formula	symmetry	system	functional	remark	result
P4/nmm PrSF(001) on P31c Ge3N4(10-10)	-	-	ML-r2SCAN+rVV10 with HSE06 band edges	4f levels left out	valence offset (film less substrate) -0.5 eV
glassy (Al2O3)0.389(P2O5)0.137(TiO2)0.275(HfO2)0.198	-	-	ML-r2SCAN+rVV10	a learned potential made the glass	density 4.0 g/cm³
La3Mg3CoN6	C2, no. 5	T = 300 K	ML-r2SCAN	-	isotopically pure lattice thermal conductivity 3 W/(m K)
Ba3V5Fe4B3O23	P-1	-	ML-HSE06	-	estimated band gap 1.9 eV
ZrN(110) covered by Au(111)	-	-	ML-r2SCAN+rVV10	this method failed a lab check	work of separation 2.7 J/m²
MnAlV7Zn6Fe9	Cm	-	ML-r2SCAN	-	plasma frequency 2.1 eV
Ga2Te5(100) (I4/m) covered by SnO2(100) (P4_2/mnm)	-	-	ML-r2SCAN+rVV10	this method failed a lab check	work of separation 0.4 J/m²
amorphous Ga53In17Ti16Al14 oxide	-	-	ML-r2SCAN+rVV10	a learned potential made the glass	Young's modulus 118 GPa
Cs2Rb2Zn7Cd2P18	P-1, no. 2	-	ML-r2SCAN+rVV10	-	shear modulus 31 GPa
ZnZrN2	I4_1/amd, no. 141	(101) surface plane, from the bulk band edges	ML-HSE06	-	ionization potential 5.1 eV
Sr6Mg2Cd	P-62m, no. 189	-	ML-r2SCAN+rVV10	-	formation energy -0.1 eV/atom
a-SiO2/a-HfO2 heterostructure with a ternary oxide interlayer of 75 cation% Rb and 25 cation% Ca	-	-	ML-r2SCAN	a learned potential made the glass; this method failed a lab check; the HfO2 is largely crystalline	threshold shift -1.92 V